These calculated values have been blurred a little, so none is exact

With approximate DFT-HSE06, we obtain for the Zn–Cl complex (Zn_{Al}–Cl_{O}) in α-aluminum oxide (space group R-3c, #167) an association energy for Cl_{O}⁺ + Zn_{Al}⁺ → (Cl_{O}-Zn_{Al})²⁺ (positive means attraction) of 0.94 eV.
Calculations on Fe interstitial migration in rhombohedral LAO (q=+3, unpaired electrons: 3) with approximate DFT-HSE06 yield a migration barrier along [1 2 -1] of 1.81 eV.
Calculations on the Ti–Ba complex (Ti_{Hf}–Ba_{Hf}) in monoclinic hafnia (space group P2₁/c, #14) with approximate DFT-HSE06 yield an association energy for Ba_{Hf}²⁻ + Ti_{Hf}⁻ → (Ba_{Hf}-Ti_{Hf})³⁻ (positive means attraction) of 0.01 eV.
Calculations on the Sn–Bi complex (Sn_{Si}–Bi_{Si}) in diamond cubic silicon (space group Fd-3m, #227) with approximate DFT-HSE06 yield an association energy for Bi_{Si}⁺ + Sn_{Si}⁰ → (Bi_{Si}-Sn_{Si})⁺ (positive means attraction) of -0.02 eV.
With approximate DFT-HSE06, we obtain for the F–F complex (Fᵢ–F_{O}) in alpha-quartz silica (space group P3₂21, #154) (remark: F_i(+1) can rearrange into a lower defect; F_i can rearrange into a lower defect) an association energy for Fermi energy at the valence band edge (positive means attraction) of 0.3 eV.
With approximate DFT-HSE06, we obtain for Ca on Ga's site next to a vacancy of Ga in wurtzite GaN (space group P63mc) (remark: the host may rearrange around Ca_Ga–v_Ga(0); Ca_Ga–v_Ga can rearrange into a lower defect) an association energy for Ca_{Ga}⁻ + V_{Ga}⁺ → (Ca_{Ga}-V_{Ga})⁰ (positive means attraction) of 2 eV.
Calculations on the In–Ga complex (In_{Ga}–Ga_{As}) in zinc-blende gallium arsenide with approximate DFT-HSE06 yield a (0/-) charge transition level above the VBM of 0.43 eV.
With approximate DFT-HSE06, we obtain for N on P's site next to P on In's site in zinc-blende InP (space group F-43m) an association energy for N_{P}⁰ + P_{In}²⁺ → (N_{P}-P_{In})²⁺ (positive means attraction) of 0.02 eV.
Calculations on a vanadium-for-Si substitution complexed with a S-for-C substitution in 4H-silicon carbide with approximate DFT-HSE06 yield a (2+/+) charge transition level above the VBM of 1.02 eV.
Calculations on S migration by the vacancy mechanism in AlAs (space group F-43m) (zinc-blende, on As's site, paired with a vacancy of As, charge +2) with approximate DFT-r2SCAN (remark: The guest and the vacancy have formal charges of one sign, so they may repel, and be kept together only by the definition) yield a ΔEm for 3D migration of 2.53 eV.
With approximate DFT-HSE06, we obtain for a vacancy of Zn next to interstitial H in ZnTe (space group F-43m) an association energy for V_{Zn}²⁻ + Hᵢ⁺ → (V_{Zn}-Hᵢ)⁻ (positive means attraction) of 1.74 eV.
With approximate DFT-HSE06, we obtain for the N–Al complex (N_{O}–Al_{In}) in bixbyite indium(III) oxide (space group Ia-3, #206) (remark: the host may rearrange around Al_In–N_O(+3)) an association energy for Fermi energy at mid-gap (positive means attraction) of 1.28 eV.
With approximate DFT-HSE06, we obtain for P on Se's site next to P on Se's site in 2H-WSe2 (space group P63/mmc) (remark: P_Se–P_Se(-1) has its parts in two layers) an association energy for P_{Se}⁻ + P_{Se}⁰ → (P_{Se}-P_{Se})⁻ (positive means attraction) of 0.28 eV.
Calculations on Ta interstitial migration in orthorhombic yttrium fluoride (q=+5) with approximate DFT-r2SCAN (remark: The lowest form's or the saddle's largest moves, in the smaller cell and then in HSE06, add up to over 0.8 Å, so HSE06's value is less sure) yield a migration barrier along [0 1 0] of 1.52 eV.
With approximate DFT-r2SCAN, we obtain for La interstitial migration in wurtzite aluminum nitride (q=+3) (remark: In r2SCAN a form with the displaced host atom further from the guest, or the host further rearranged, lies up to 1.0 eV below the lowest compact form) a migration barrier in the (0 0 1) plane of 1.69 eV.
Calculations on C on O's site next to N on O's site in HfZrO4 (space group Pc) (an ordered alloy) with approximate DFT-HSE06 (remark: a level of C_O–N_O may be missing) yield a (+/0) charge transition level above the VBM of 3.55 eV.
Calculations on the H–Sr complex (Hᵢ–Sr_{Zr}) in monoclinic zirconium dioxide (space group P2₁/c, #14) with approximate DFT-HSE06 yield a (-/3-) charge transition level above the VBM of 4.7 eV.
With approximate DFT-HSE06, we obtain for the H–Si complex (Hᵢ–Si_{In}) in CuAu-I ordered In₀.₅Ga₀.₅As (space group P-4m2, #115) (ordered alloy) an association energy for Si_{In}⁺ + Hᵢ⁺ + 2 e⁻ → (Si_{In}-Hᵢ)⁰ (positive means attraction) of 0.38 eV.
With approximate DFT-HSE06, we obtain for Sb interstitial migration in β-silicon nitride (q=-1) a migration barrier along [0 0 1] of 0.05 eV.
With approximate DFT-HSE06, we obtain for the vacancy–Na complex (V_{Te}–Na_{Cd}) in cubic cadmium telluride an association energy for Na_{Cd}⁻ + V_{Te}²⁺ → (Na_{Cd}-V_{Te})⁺ (positive means attraction) of 0.88 eV.
Calculations on Zr on Y's site next to interstitial H in cubic Y2O3 (space group Ia-3) with approximate DFT-HSE06 yield a (-/2-) charge transition level above the VBM of 5.04 eV.
With approximate DFT-r2SCAN, we obtain for Au interstitial migration in hexagonal lanthana (q=+1) a migration barrier in the (0 0 1) plane of 0.66 eV.
Calculations on Au migration by the interstitial mechanism in MgO (space group Fm-3m) (rock-salt, charge +1) with approximate DFT-r2SCAN yield a ΔEm for 3D migration of 0.83 eV.
Calculations on C interstitial migration in wurtzite zinc oxide (q=+2) with approximate DFT-r2SCAN yield a migration barrier in the (0 0 1) plane of 1.13 eV.
Calculations on Ga migration by the interstitial mechanism in MoS2 (space group P63/mmc) (bulk 2H, charge +1) with approximate DFT-r2SCAN (remark: r2SCAN's barrier changed by -0.12 eV from the smaller supercell to the larger, so it may not be converged in the cell's size) yield a migration barrier in the (0 0 1) plane of 1.37 eV.
With approximate DFT-HSE06, we obtain for Br interstitial migration in β-gallium(III) oxide (q=+1) a migration barrier along [0 1 0] of 0.02 eV.